Mn3VCr2Ni14O38 (#2), neutral Ni monovacancy (v_Ni), Ni-rich by ML-r²SCAN => energy of formation 4.4 eV
CuFeCrS4 (P41), neutral S vacancy, S-rich by ML-r²SCAN+rVV10 => energy of formation 2.2 eV
Fe6Ge2B (#62), neutral Fe monovacancy (V_Fe), Fe-rich by ML-r²SCAN => energy of formation 1.0 eV
Ce2InCu7Si4Ag (#63), neutral Si monovacancy (V_Si), Si-rich by ML-r²SCAN => energy of formation 1.8 eV
Cd3Al2Te6 (#5), neutral Te monovacancy (V_Te), Te-rich by ML-r²SCAN+rVV10 => energy of formation 2.3 eV
In3AlP4 (#121), neutral In monovacancy (V_In), In-rich by ML-r²SCAN => energy of formation 4.7 eV
Nb4Ge3 (#10), neutral Ge monovacancy (V_Ge), Ge-rich by ML-r²SCAN => energy of formation 1.9 eV
YGa3O6 (P-3m1), neutral O vacancy, O-rich by ML-r²SCAN+U => energy of formation 4.4 eV
Ti3Ru4Mn (#47), neutral Ru monovacancy (V_Ru), Ru-rich by ML-r²SCAN => energy of formation 2.2 eV
NiPd2Au2 (#139), neutral Pd monovacancy (V_Pd), Pd-rich by ML-r²SCAN => energy of formation 1.0 eV
CaNiZnLiTe4 (I-4), neutral Zn vacancy, Zn-rich by ML-r²SCAN => energy of formation 1.6 eV
La7Rh6 (P63/m), neutral Rh vacancy, Rh-rich by ML-r²SCAN => energy of formation 1.4 eV
Y2Ge3O9 (P63/m), neutral Ge vacancy, Ge-rich by ML-r²SCAN => energy of formation 9.4 eV
Ga5Sb3Te3 (#25), neutral Ga monovacancy (V_Ga), Ga-rich by ML-r²SCAN => energy of formation 1.5 eV
Sm3Th2Ga2Si6 (#38), neutral Sm monovacancy (V_Sm), Sm-rich by ML-r²SCAN => energy of formation 3.8 eV
LaCu3O6 (Pm), neutral O vacancy, O-rich by ML-HSE => energy of formation 0.8 eV
CaNi2Ru3 (#191), neutral Ca monovacancy (V_Ca), Ca-rich by ML-r²SCAN => energy of formation 4.0 eV
Li6TiGe3W3O20 (#2), neutral O monovacancy (V_O), O-rich by ML-r²SCAN => energy of formation 3.7 eV
magnesium metagermanate (#51), neutral Ge monovacancy (V_Ge), Ge-rich by ML-r²SCAN+rVV10 => energy of formation 8.9 eV
Ba3SrZr4O12 (#107), neutral Ba monovacancy (V_Ba), Ba-rich by ML-r²SCAN => energy of formation 9.4 eV
Sr2Pt4SnBi3 (#115), neutral Sr monovacancy (V_Sr), Sr-rich by ML-r²SCAN+rVV10 => energy of formation 3.4 eV
germanium monosulfide (#225), neutral S monovacancy (V_S), S-rich by ML-r²SCAN+rVV10 => energy of formation 1.9 eV
In2GeS (#122), neutral Ge monovacancy (V_Ge), Ge-rich by ML-r²SCAN+rVV10 => energy of formation 1.8 eV
Ca3OsN3 (#63), neutral Ca monovacancy (V_Ca), Ca-rich by ML-r²SCAN => energy of formation 3.5 eV